Predictions of a model fitted to DFT for possibly hypothetical materials (not first-principles results)

At the ML-r2SCAN+U+rVV10 level, Sr2CrO4 [Immm, orthorhombic] shows an εs of 26.2.
At the ML-r2SCAN+U and HSE06 level, clinopyroxene CaCoGe2O6 shows an εs of 9.4.